ML-DFT (r2SCAN) predicts that RhNb5WBi (Pmm2) has a formation energy of -0.10 eV/atom.
ML-r²SCAN+rVV10 with HSE06 band edges predicts that I4/mcm Ta5Si3(110) on P42/ncm AuBr(001) (remark: this method failed a lab check) has an electron barrier of 1.91 eV.
ML-r²SCAN+rVV10 predicts that SrLaAgS3 (P-3c1, #165) (remark: without LO-TO splitting) has a highest zone-center phonon frequency of 274 cm-1.
ML-DFT (r2SCAN) gives GaAl4N5 (Cc) a static dielectric constant of 8.3.
ML-hybrid DFT (HSE06) gives the AgSF (100) surface (P-1, #2) (from the bulk band edges) an ionization energy of 5.90 eV.
ML-DFT (r2SCAN) gives the La3Mg9Sn3Pd2 (0001) surface (R-3m, #166) a work function of 3.06 eV.
ML-r²SCAN+rVV10 with HSE06 band edges gives Cr on the Sc site in ScRhSe (F-43m, #216) (remark: further charges may be stable) a transition level above valence band (+1/0) of 0.14 eV.
ML-r²SCAN+rVV10 predicts that GeSnS (P4/mmm) has a formation energy of -0.14 eV/atom.
ML-DFT (r2SCAN) gives KNbF6 (Fm-3m, #225) a mean electron effective mass of 29 m_e.
ML-r²SCAN+rVV10 predicts that KNa5(C2O4)3 (P-1, #2) has a predicted band gap of 3.89 eV.
ML-r²SCAN with HSE06 band edges predicts that Zn on Sc's site in Tl2ScInO4 (P-3m1) (remark: further charges may be stable) has a transition level above valence band (0/-1) of 0.10 eV.
ML-r²SCAN with HSE06 band edges gives the HfB2/β-Ga2O3(100) metal-semiconductor junction (remark: this method failed a lab check) an electron barrier of 0.21 eV.